formula; space group; functional; magnitude of the spin polarisation P at the Fermi energy [%]
Co1 Si64; P-43m; ML-r2SCAN meta-GGA; 49.6